Estimates, from a fitted model

Columns: ML-estimated highest phonon frequency [cm⁻¹]; ML-estimated shear modulus [GPa]; ML-estimated formation enthalpy [eV/atom]
Pb$_{0.8}$Mn$_{0.2}$Se (#57): 160 19.9 -0.54
CoTa$_{0.48}$Nb$_{1.52}$O$_{6}$: 870 73 -2.6
TiBr0.02O1.98: 830 90 -3.3
Ca$_{2}$HgTeO$_{6}$: 720 49.7 -2.1
Ge4As2H4O11: 2000 19.0 -1.4
Sr$_{3}$Al$_{2}$F$_{12}$: 650 33.6 -4.1
K$_{2}$PtBr$_{3.4}$I$_{0.6}$: 230 7.0 -1.3
ordered Ge$_{0.5}$Sn$_{0.5}$O$_{2}$: 850 113 -2.0
Br$_{0.94}$Cl$_{0.06}$F$_{3}$ (#36): 710 6.6 -0.8
ZnAg$_{4}$P$_{2}$ (#166): 300 23.6 -0.07
Cs2SCl6: 380 7.0 -1.2
CdC$_{2}$Bi$_{2}$: 810 27.4 0.62
SmSe4P (I41/amd): 450 16.8 -1.0
LiLaSeBrCl: 320 18.9 -2.2
N0.9O0.1: 2600 4.07 0.58
In$_{2}$Si$_{3}$N$_{4}$O$_{3}$: 1100 74 -1.5
Fe$_{0.98}$Te$_{0.55}$Se$_{0.45}$: 270 19.8 -0.23
B$_{2}$Se$_{3}$ (boron selenide): 900 12.1 -0.23